Predictions of a model fitted to DFT

amorphous As20Ge5S47Te28 | ML-r2SCAN+rVV10 (remark: a learned potential made the glass) | elastic modulus (E) 16 GPa
amorphous Zn51Hf23H19O7 at 2.374 g/cm³ | ML-r2SCAN+rVV10 (remark: a learned potential made the glass) | elastic modulus (E) 120 GPa
amorphous Zr52N24Ni24 | ML-DFT (r2SCAN) (remark: a learned potential made the glass; the modulus is about 15% above a fully relaxed glass's) | elastic modulus (E) 129 GPa
a-Nb0.46B0.36Ga0.18O1.96 | ML-r2SCAN+rVV10 (remark: a learned potential made the glass) | elastic modulus (E) 59 GPa
a-AlLuOxNy (Al:Lu = 77:23, O:N = 86:14) | ML-r2SCAN+rVV10 (remark: a learned potential made the glass) | elastic modulus (E) 147 GPa
a-Ge26Se17Te57 | ML-r2SCAN+rVV10 (remark: a learned potential made the glass) | elastic modulus (E) 19 GPa
Fe23Ni62P15 metallic glass | ML-DFT (r2SCAN) (remark: a learned potential made the glass; the modulus is about 15% above a fully relaxed glass's) | elastic modulus (E) 125 GPa
Ba40In45P15 metallic glass | ML-r2SCAN+rVV10 (remark: a learned potential made the glass) | elastic modulus (E) 31 GPa